Q: What does ML-r2SCAN+rVV10 give for Ni52Si48 glass (mass density 2.610 g cm⁻³) (remark: a learned potential made the glass)?
A: The Young's modulus (Y) is 176 GPa.